Rough figures, taken from calculations and perturbed at random

approximate HSE06 run on periclase (MgO), nearest-neighbor pair of an extra, interstitial hydrogen atom and a Li_Mg substitution finished: E_C − ε(0/-2) = 1.01 eV
approximate HSE06 run on monoclinic ZrO2 in P21/c, Mg_Zr-Y_Zr pair finished: position of the -1/-3 level above the VBM = 1.4 eV
approximate HSE06 run on hexagonal La2O3, Al replacing a La atom paired with a Zr_La substitution finished: charge-conserving binding energy for Al_La(0) + Zr_La(-1) → Al_La–Zr_La(-1) = 0.38 eV
approximate HSE06 run on polar orthorhombic HfO2, Si replacing a Hf atom paired with a Ta_Hf substitution finished: binding energy (positive if they attract) (Si_Hf(+1) + Ta_Hf(+1) → Si_Hf–Ta_Hf(+2)) = 0.32 eV
approximate HSE06 run on zinc-blende GaAs, nearest-neighbor pair of substitutional Mg on the Ga sublattice and B at a Ga site finished: complex binding energy for total charge -1 = 0.12 eV
approximate HSE06 run on hexagonal GaN, Li_i interstitial beside phosphorus at a nitrogen site finished: binding energy (Fermi level at the valence band's top) = -0.13 eV
approximate HSE06 run on α-quartz SiO2, S in place of one O atom next to a missing O atom finished: pair binding energy at total charge 0 = 0.36 eV
approximate HSE06 run on silicon, Ge on Si's site next to interstitial Cl finished: binding energy (positive if they attract) (Ge_Si(0) + Cl_i(0) → Ge_Si–Cl_i(0)) = -0.1 eV
approximate HSE06 run on beta-Si3N4 in P63/m, Hf on Si's site next to Mg on Si's site finished: binding energy in the neutral charge state = 0.33 eV
approximate HSE06 run on 2H-WSe2 in P63/mmc, V_Se-V_Se complex finished: thermodynamic charge transition level (0/-1) from the valence band = 1.23 eV
approximate HSE06 run on wurtzite AlN in P63mc, substitutional Ca on the Al sublattice next to a Zr_Al substitution finished: binding energy for all-neutral constituents = 4.04 eV
approximate HSE06 run on beta-Ga2O3 in C2/m, Be on Ga's site next to Zn on Ga's site finished: 0/-1 level, VBM-referenced = 0.91 eV